Bi2SbTe3 (space group P-3m1) / ML-r²SCAN+D4 / Young's modulus 44.9 GPa
In3Ti8 (space group P4/mmm) / ML-DFT (r2SCAN) / Young's modulus 135 GPa
TiMg11Cu (space group C2/m) / ML-DFT (r2SCAN) / Young's modulus 73 GPa
Al3Ca2P3Sb4Si2 (space group P-1) / ML-r²SCAN+rVV10 / Young's modulus 75 GPa
NaSb (space group P21/c) / ML-r²SCAN+rVV10 / Young's modulus 28.4 GPa
Rb3LaY2S6 (space group C2/m) / ML-r²SCAN+rVV10 / Young's modulus 69 GPa
NiPt5 (space group Imma) / ML-DFT (r2SCAN) / Young's modulus 212 GPa
Zr2Se3 (space group C2/m) / ML-DFT (r2SCAN) / Young's modulus 107 GPa
B6Be3Si5Ti4 (space group P1) / ML-r²SCAN+rVV10 / Young's modulus 356 GPa
ReP3 (space group Pnma) / ML-DFT (r2SCAN) / Young's modulus 329 GPa
LiPt2 (space group Fd-3m) / ML-DFT (PBEsol) / Young's modulus 202 GPa
Cs2Ge2Rb2Se3Te3 (space group Pna2_1) / ML-DFT (PBEsol) / Young's modulus 16.7 GPa
CaCu2Sb2 (space group P4/nmm) / ML-DFT (r2SCAN) / Young's modulus 54 GPa
Ga5N2Sr6 (space group Pmmn) / ML-r²SCAN+rVV10 / Young's modulus 71 GPa
K3Sb2Tl (space group C2/m) / ML-DFT (r2SCAN) / Young's modulus 17.2 GPa
AgCsGa2Te4 (space group C2/c) / ML-r²SCAN+rVV10 / Young's modulus 27.0 GPa
Ba2GaS5Sc (space group Cmc2_1) / ML-DFT (r2SCAN) / Young's modulus 65 GPa
Hf2Se3 (space group R-3) / ML-DFT (r2SCAN) / Young's modulus 115 GPa
Bi2SSe2 (space group R-3m) / ML-r²SCAN+D4 / Young's modulus 47.9 GPa
KPtS4V (space group P4_2/mnm) / ML-r²SCAN+rVV10 / Young's modulus 20.6 GPa
B9BaLiO15 (space group R3c) / ML-DFT (r2SCAN) / Young's modulus 52 GPa
As2Ba5P6 (space group C2/m) / ML-r²SCAN+rVV10 / Young's modulus 65 GPa
Ga2Al2Bi2O9 (space group Pbam) / ML-r²SCAN+U / Young's modulus 173 GPa